# Approximate values from a learned model for materials that may not exist

Zr$_4$Fe$_7$P (R-3m, No. 166) by ML-r2SCAN -> absolute value of the spin polarization at E$_F$ 11.7 %
ZrGeO$_4$(001) on Bi$_2$Te$_2$Se(0001) by ML-r2SCAN+rVV10 -> shortest interfacial contact distance 3.23 Å
RaMoSbO$_6$ (P-31c, No. 163), for T = 300 K by ML-r2SCAN+U -> lattice thermal diffusivity 1.51 mm²/s
KScMgF$_6$ (P-31c, No. 163) by ML-r2SCAN shifted to the HSE06 gap -> birefringence (λ = 589 nm) 0.0175
SrBiGaLa$_2$O$_7$ (Cmm2, No. 35) by ML-r2SCAN -> frequency of the strongest IR mode 253 cm^-1
Ni$_2$Al$_5$ (I4/mmm, No. 139) by ML-r2SCAN -> elastic tensor component C$_{66}$ 77.9 GPa
BaMg3Cu2 (C2/m) by ML-r2SCAN -> minimum plasma frequency 2.87 eV
Ba3Sr6Al2Mo3N30 (P2/m) by ML-r2SCAN shifted to the HSE06 gap -> birefringence (λ = 589 nm) 0.174
Gd$_2$ZnZrO$_6$ (Ibca, No. 73) by ML-HSE06, of the electrons alone, at long wavelengths -> optical anisotropy Δn 0.030
Ti$_2$NiAuGe$_2$ (I-42d, No. 122) by ML-r2SCAN -> SOC-corrected cohesive energy 4.65 eV/atom
(011) Ga$_2$AlN$_3$ surface (Imm2, No. 44) by ML-r2SCAN -> energy of occupied surface states above the valence band maximum 0.387 eV
Pt$_7$GeO$_{16}$ (P4/nmm, No. 129) by ML-r2SCAN -> crystal density 10.8 g cm⁻³